Machine-learning estimates, not calculations

crystal, space group, system, method, remark, result
monoclinic zirconia, P21/c, N–P defect pair (N(O)–P(Zr)), estimated HSE06, -, binding energy (positive if they attract) (N_O(+3) + P_Zr(+1) → N_O–P_Zr(+4)) 1.78 eV
GaSb, F-43m, "vanadium migration by the interstitial mechanism, zinc-blende, charge +1", estimated r²SCAN, -, migration barrier 0.87 eV
HfZrO4, Pc, "Re on Zr's site next to interstitial Co, an ordered alloy", surrogate HSE06, shallow levels aren't counted, transition level above valence band (-2/-3) 5.07 eV
monoclinic gallium oxide, -, P–S defect pair (P(Ga)–S(O)), surrogate HSE06, -, binding energy (positive if they attract) (P_Ga(0) + S_O(0) → P_Ga–S_O(0)) 0.33 eV
argutite (germanium dioxide), -, C–Ni defect pair (C(Ge)–Ni(Ge)), ML-HSE06, -, binding energy (positive if they attract) (Fermi level at the conduction band's bottom) 0.52 eV
tetragonal rutile tin dioxide, -, Li–Sc defect pair (Li(Sn)–Sc(Sn)), estimated HSE06, shallow levels aren't counted, transition level above valence band (0/-1) 1.22 eV
cubic boron nitride, F-43m, C–Se defect pair (C(N)–Se(N)), ML-HSE06, -, binding energy (positive if they attract) (C_N(-1) + Se_N(+1) → C_N–Se_N(0)) 0.73 eV
HfO2, Pca21, Y on Hf's site next to interstitial Ni, ML-predicted HSE06, shallow levels aren't counted, transition level below conduction band (-1/-2) 0.63 eV
4H-silicon carbide, -, "diffusion of Si-site Cu via Si vacancies, net charge 0", estimated HSE06, -, migration barrier 4.17 eV
alpha-quartz silica, -, P–N defect pair (P(Si)–N(i)), ML-estimated HSE06, shallow levels aren't counted, transition level below conduction band (0/-2) 0.84 eV
diamond-cubic carbon, -, "diffusion of C-site Se via C vacancies, doubly negative", estimated HSE06, -, migration barrier 8.73 eV
cuprite (cuprous oxide), -, Be–Zr defect pair (Be(Cu)–Zr(Cu)), ML-HSE06, -, binding energy (positive if they attract) (Be_Cu(+1) + Zr_Cu(+1) → Be_Cu–Zr_Cu(+2)) -0.22 eV